Estimates for ideal, clean interfaces

We ran surrogate r²SCAN+rVV10 on a K(110) coating on LiAlO2(100) (remark: this method failed a lab check: a work of adhesion's change between two substrates) and found that its work of separation is 0.31 J/m².
We ran surrogate r²SCAN+rVV10 on orthorhombic Pd3B(010) covered by fcc Pd(100) and found that its work of separation is 2.96 J/m².
When a Zr(0001) coating on N-ended Ta2N(−12−11) is calculated with surrogate r²SCAN+rVV10 (remark: this method has passed no lab check, and failed one on pairs that react), the work of separation is 4.74 J/m².
When cubic HoTl(110) covered by C49 ZrSi2(021) is calculated with surrogate r²SCAN+rVV10, the work of separation is 2.29 J/m².
When Fm-3m Pt(111) on Pnnm CuSe2(010) is calculated with surrogate r²SCAN+rVV10, the work of separation is 2.01 J/m².
We ran surrogate r²SCAN+rVV10 on a Ti(0001) coating on K-ended KMgF3(001) (remark: this method failed a lab check: a work of adhesion's change between two substrates) and found that its work of separation is 0.52 J/m².
We ran surrogate r²SCAN+rVV10 on cubic BeS(100) covered by hexagonal Ti(10-10) (remark: this method failed a lab check: work of separation) and found that its work of separation is 2.54 J/m².
When orthorhombic BaAg2(011) covered by hexagonal TaB2(10-11) is calculated with surrogate r²SCAN+rVV10, the work of separation is 1.47 J/m².
We ran surrogate r²SCAN+rVV10 on a Cd(0001) coating on MoB2(01−12) (remark: this method has passed no lab check, and failed one on pairs that react) and found that its work of separation is 2.13 J/m².
When cubic RbI(110) covered by cubic HfRu(110) is calculated with surrogate r²SCAN+rVV10 (remark: this method failed a lab check: work of separation), the work of separation is 0.48 J/m².
We ran surrogate r²SCAN+rVV10 on L12 Ni3Si(110) covered by tetragonal Ni3P(110) and found that its work of separation is 3.64 J/m².
When I4/mmm Th2N2Te(103) on F-43m BP(110) is calculated with surrogate r²SCAN+rVV10, the work of separation is 1.31 J/m².
We ran surrogate r²SCAN+rVV10 on tetragonal Ba2ZrO4(001) covered by cubic Ge(100) and found that its work of separation is 1.58 J/m².
When tetragonal FePt(101) covered by hexagonal ZrB2(0001) is calculated with surrogate r²SCAN+rVV10, the work of separation is 4.64 J/m².
When Ga(010) on RuSi(110) (caesium chloride structure) is calculated with surrogate r²SCAN+rVV10 (remark: this method has passed no lab check, and failed one on pairs that react), the work of separation is 2.4 J/m².
We ran surrogate r²SCAN+rVV10 on a Pt(111) coating on CaWO4(001) (remark: this method failed a lab check: a work of adhesion's change between two substrates) and found that its work of separation is 0.59 J/m².
We ran surrogate r²SCAN+rVV10 on Pm-3m NdHg(100) on Fm-3m Th(100) and found that its work of separation is 2.09 J/m².
We ran surrogate r²SCAN+rVV10 on trigonal Ac2O3(0001) covered by tetragonal LuVO4(100) and found that its work of separation is 1.36 J/m².
We ran surrogate r²SCAN+rVV10 on hexagonal TaB2(10-11) covered by B2 HoMg(110) and found that its work of separation is 2.85 J/m².
We ran surrogate r²SCAN+rVV10 on rhombohedral MgPSe3(0001) covered by tetragonal CdZnTe2(100) [zincblende (110)] and found that its work of separation is 0.19 J/m².
We ran surrogate r²SCAN+rVV10 on phase III KNO3(11-20) covered by orthorhombic CaAg(010) (remark: this method failed a lab check: work of separation) and found that its work of separation is 1.05 J/m².
We ran surrogate r²SCAN+rVV10 on P4132 Ta3Al2C(100) on I41/a CaMoO4(001) (remark: this method failed a lab check: work of separation) and found that its work of separation is 1.67 J/m².
We ran surrogate r²SCAN+rVV10 on cubic Cs2SnCl6(100) covered by orthorhombic GeAsSe(001) and found that its work of separation is 0.15 J/m².
We ran surrogate r²SCAN+rVV10 on orthorhombic PtGe(101) covered by hexagonal Tc(0001) and found that its work of separation is 3.63 J/m².
We ran surrogate r²SCAN+rVV10 on cubic LaMg2(110) covered by orthorhombic Ti9Se2(100) and found that its work of separation is 2.33 J/m².
We ran surrogate r²SCAN+rVV10 on I4/mmm TiH2(101) on P4/mmm MnPt(101) and found that its work of separation is 2.77 J/m².
When Tl(0001) on BeAl2O4(100) (olivine structure) is calculated with surrogate r²SCAN+rVV10 (remark: this method failed a lab check: a work of adhesion's change between two substrates), the work of separation is 0.89 J/m².
We ran surrogate r²SCAN+rVV10 on cubic SrMg(100) covered by hexagonal BaAg5(0001) and found that its work of separation is 1.84 J/m².
When tetragonal Si3Ge(112) [diamond structure (110)] covered by cubic ScNiSb(110) is calculated with surrogate r²SCAN+rVV10, the work of separation is 2.14 J/m².
We ran surrogate r²SCAN+rVV10 on cubic AlAs(110) covered by orthorhombic ScGe2(021) (remark: this method failed a lab check: work of separation) and found that its work of separation is 1.42 J/m².
We ran surrogate r²SCAN+rVV10 on a Sr(001) coating on O-ended PtCoO2(0001) (remark: this method has passed no lab check, and failed one on pairs that react) and found that its work of separation is 4.38 J/m².
We ran surrogate r²SCAN+rVV10 on cubic TiW(110) [bcc (110)] covered by hexagonal Hf(10-11) and found that its work of separation is 4.06 J/m².